Surrogate-model predictions

Compound & Symmetry & System & Functional & Result \\
\hline
o-HfO2 & Pca21 & Li atom at an interstitial site beside C replacing an O atom & surrogate HSE06 & binding energy (attraction positive) for C_O(+6) + Li_i(+1) → C_O–Li_i(+7) -0.97 eV \\
SiC & P63mc & zirconium hopping via vacancies, 4H, on C's site, paired with a vacancy of C, charge -1 & surrogate HSE06 & hopping barrier for long-range diffusion 5.16 eV \\